ML-DFT (r2SCAN) gives the point defect V_Ba⁰ in BaZnSbTe4 in C2/m, monoclinic (Ba-rich) an E_f of 5.40 eV.
ML-DFT (r2SCAN) predicts that a neutral In vacancy in Zr6AuIn in Pm-3 (In-rich) has an E_f of 4.02 eV.
ML-DFT (r2SCAN) gives the point defect V_O⁰ in PbCoSiO4 in P21, monoclinic (O-rich) an E_f of 4.80 eV.
ML-DFT (r2SCAN) predicts that the point defect V_Fe⁰ in intermetallic FeRu3Pt2 in Cmmm, orthorhombic (Fe-rich) has an E_f of 2.18 eV.